Predictions of a model fitted to DFT (not simulated directly).

ML-DFT-r2SCAN predicts that Zr₈Ta₄Sb₃C₆ in Ibam, no. 72 has a modulus of rigidity of 92 GPa.